Rough figures, taken from calculations and perturbed at random

ferroelectric orthorhombic HfO2, Al substituting for Hf adjacent to a single N atom replacing O
functional: approximate HSE06
pair binding energy (Al_Hf(-1) + N_O(-1) → Al_Hf–N_O(-2)): -0.19 eV

θ-Al2O3, complex of substitutional Si on the Al sublattice and a Si atom occupying an Al site
functional: approximate HSE06
binding energy at E_F = the conduction band's bottom: 0.97 eV

diamond cubic Si, Zn on Si's site next to interstitial H
functional: approximate HSE06
charge-neutral pair binding energy: 2.25 eV

monoclinic ZrO2, complex of Ca replacing a Zr atom and Ti on the Zr site
functional: approximate HSE06
remark: the host may rearrange around Ca_Zr–Ti_Zr(0)
0/-2 charge-state transition energy above the VBM: 1.17 eV